Estimated by a model fitted to DFT

compound & functional & remark & W$_{sep}$ [J/m²] \\
\hline
V(110) on OsB2(110) (ruthenium diboride structure) & surrogate r2SCAN+rVV10 & this method has passed no lab check, and failed one on pairs that react & 5.4 \\